SmZn3P3 (P63/mmc, No. 194) by ML-r2SCAN => high-frequency dielectric constant ε∞ 12.2
Cd2ZnSe2S (Cmc21), O on Se's site by ML-HSE06 (remark: further charges may be stable) => (0/-1) acceptor level above the valence band 2.45 eV
LiPbNpO5 (C2/c, No. 15) by ML-PBEsol => shear modulus 23.4 GPa
MgTi3N4 (I4/mmm, No. 139) by ML-LDA => shear modulus 213 GPa